Learned estimates of DFT results for possibly hypothetical materials (not first-principles results).

With ML-r²SCAN+rVV10, we obtain for ScS3 (P21212) an inverse volume compressibility of 46 GPa.

With ML-r²SCAN, we obtain for B6 Nb2 Y2 Zr1 (Cmmm, No. 65) an inverse volume compressibility of 173 GPa.